Output of a DFT surrogate for real and hypothetical materials (not simulated directly)

Calculations on the (102) surface plane of MgBeSe2 (space group I-42d, #122) (from the bulk band edges) with ML-DFT-r2SCAN yield a VBM depth below vacuum of 6.28 eV.
Calculations on the (121) surface plane of LuScO3 (space group Pnma, #62) (from the bulk band edges) with ML-DFT-HSE06 yield a VBM depth below vacuum of 7.46 eV.
Calculations on the (111) surface plane of Nd2Mg4Sc4O13 (space group Fmmm, #69) (from the bulk band edges) with ML-DFT-HSE06 (remark: 4f levels left out) yield a VBM depth below vacuum of 6.21 eV.
With ML-DFT-r2SCAN, we obtain for the (130) surface of BaSnRuO5 (space group Pbam) (from the bulk band edges) a VBM depth below vacuum of 4.50 eV.
With ML-DFT-HSE06, we obtain for the (001) surface plane of C12H16Cl4N2O6Pd (space group P-1, #2) (from the bulk band edges) a VBM depth below vacuum of 6.69 eV.
With ML-r2SCAN+U, we obtain for the (001) surface plane of Li2PaAlCrO7 (space group Cm, #8) (from the bulk band edges) a VBM depth below vacuum of 5.58 eV.
Calculations on the (20-1) surface plane of LiCa4YMg2S8 (space group C2/m, #12) (from the bulk band edges) with ML-r2SCAN+rVV10 yield a VBM depth below vacuum of 5.23 eV.
With ML-DFT-HSE06, we obtain for the (001) surface plane of Na3NdP2S8 (space group P21, #4) (from the bulk band edges) (remark: 4f levels left out) a VBM depth below vacuum of 5.95 eV.
With ML-r2SCAN+U, we obtain for the (01-15) surface plane of Ba2Pr2CoTe2S12 (space group R-3, #148) (from the bulk band edges) (remark: 4f levels left out) a VBM depth below vacuum of 5.30 eV.
With ML-DFT-HSE06, we obtain for the (001) surface plane of Zn2Ta2O7 (space group P-1, #2) (from the bulk band edges) a VBM depth below vacuum of 8.27 eV.
Calculations on the (100) surface plane of LiFe(SO3)2 (space group Pna21, #33) (from the bulk band edges) with ML-r2SCAN+U yield a VBM depth below vacuum of 7.87 eV.
Calculations on the (001) surface of Sr5Mg4Cd6P10 (space group P-1) (from the bulk band edges) with ML-r2SCAN+rVV10 yield a VBM depth below vacuum of 4.09 eV.
Calculations on the (110) surface plane of Sr2MnPt2O7 (space group P-421m, #113) (from the bulk band edges) with ML-DFT-HSE06 yield a VBM depth below vacuum of 5.09 eV.
Calculations on the (110) surface of Sb2Br5Cl (space group P1) (from the bulk band edges) with ML-DFT-HSE06 yield a VBM depth below vacuum of 7.20 eV.
With ML-DFT-r2SCAN, we obtain for the (0001) surface plane of CeZrSeN2 (space group P-3m1, #164) (from the bulk band edges) a VBM depth below vacuum of 6.39 eV.
With ML-DFT-HSE06, we obtain for the (1-12) surface plane of Li2VO2(PO4) (space group P-1, #2) (from the bulk band edges) a VBM depth below vacuum of 8.90 eV.
Calculations on the (010) surface plane of Ba3PbI2Cl6 (space group Cmcm, #63) (from the bulk band edges) with ML-DFT-HSE06 yield a VBM depth below vacuum of 7.19 eV.
Calculations on the (110) surface plane of ZnNO3 (space group Cmcm, #63) (from the bulk band edges) with ML-DFT-HSE06 yield a VBM depth below vacuum of 7.59 eV.
With ML-DFT-HSE06, we obtain for the (100) surface plane of Tl3FeI5 (space group Pma2, #28) (from the bulk band edges) a VBM depth below vacuum of 5.94 eV.
With ML-r2SCAN+U, we obtain for the (001) surface plane of GaV2O5 (space group C2/c, #15) (from the bulk band edges) a VBM depth below vacuum of 5.22 eV.
With ML-DFT-HSE06, we obtain for the (210) surface plane of Rb2CrF5 (space group Pnma, #62) (from the bulk band edges) a VBM depth below vacuum of 7.45 eV.
Calculations on the (101) surface of Ba3TiO5 (space group I4/mcm) (from the bulk band edges) with ML-DFT-r2SCAN yield a VBM depth below vacuum of 4.30 eV.
Calculations on the (107) surface plane of KTaOBr4 (space group Immm, #71) (from the bulk band edges) with ML-DFT-HSE06 yield a VBM depth below vacuum of 7.40 eV.
With ML-DFT-r2SCAN, we obtain for the (011) surface plane of Ba2SiO4 (space group Fddd, #70) (from the bulk band edges) a VBM depth below vacuum of 4.11 eV.
With ML-r2SCAN+rVV10, we obtain for the (120) surface plane of MgSnSe2S (space group P21, #4) (from the bulk band edges) a VBM depth below vacuum of 6.35 eV.
Calculations on the (110) surface plane of Mg2SiS4 (space group Pnma, #62) (from the bulk band edges) with ML-r2SCAN+rVV10 yield a VBM depth below vacuum of 7.17 eV.
Calculations on the (011) surface plane of CuZnGaSe3 (space group C222, #21) (from the bulk band edges) with ML-DFT-r2SCAN yield a VBM depth below vacuum of 5.13 eV.
With ML-DFT-r2SCAN, we obtain for the (111) surface plane of In2NbO5 (space group Cm, #8) (from the bulk band edges) a VBM depth below vacuum of 5.71 eV.
With ML-DFT-HSE06, we obtain for the (001) surface plane of KY(SeO3)Cl2 (space group P-1, #2) (from the bulk band edges) a VBM depth below vacuum of 7.92 eV.
With ML-DFT-r2SCAN, we obtain for the (11-20) surface plane of NaPt2S3 (space group P-3m1, #164) (from the bulk band edges) a VBM depth below vacuum of 5.77 eV.
With ML-DFT-HSE06, we obtain for the (40-3) surface plane of Tl25Sb5Te8Se12 (space group C2/m, #12) (from the bulk band edges) a VBM depth below vacuum of 4.41 eV.
Calculations on the (150) surface of SrY2Te4 (space group Cmcm) (from the bulk band edges) with ML-r2SCAN+rVV10 yield a VBM depth below vacuum of 5.40 eV.